Machine-learning estimates, not calculations

| crystal | theory | remark | work of separation [J/m²] |
|---|---|---|---|
| Fm-3m HfC(100) on P63/mmc WS2(0001) | ML-estimated r2SCAN+rVV10 | this method failed a lab check: work of separation | 0.53 |
| rhombohedral Bi$_{4}$Se$_{3}$(0001) on a rhombohedral Sb$_{2}$TeSe$_{2}$(0001) substrate | ML-estimated r2SCAN+rVV10 | this method failed a lab check: work of separation | 0.35 |
| Fm-3m Au(111) on Fm-3m K2Te(111) | ML-estimated r2SCAN+rVV10 | this method failed a lab check: work of separation | 0.51 |
| Ce(001)/NbB(010) (CrB type) interface | ML-estimated r2SCAN+rVV10 | this method has passed no lab check, and failed one on pairs that react | 3.52 |
| cubic ScNi$_{2}$(110) on an orthorhombic SrY$_{2}$O$_{4}$(001) substrate | ML-estimated r2SCAN+rVV10 | this method failed a lab check: work of separation | 1.83 |
| hexagonal TaSi$_{2}$(0001) on a cubic GeTe(110) substrate | ML-estimated r2SCAN+rVV10 | this method failed a lab check: work of separation | 1.67 |
| orthorhombic CaAg(001) on a tetragonal CuAl$_{2}$(101) substrate | ML-estimated r2SCAN+rVV10 | - | 1.94 |
| rhombohedral PdCoO$_{2}$(01$\bar{1}$2) on a cubic Ni(111) substrate | ML-estimated r2SCAN+rVV10 | - | 2.67 |